Neural-network predictions:

| formula | space group | method | states at Fermi level [per eV per atom] |
|---|---|---|---|
| Ta3Ti8NbZn8Cr8 | Pc | ML-r2SCAN | 0.564 |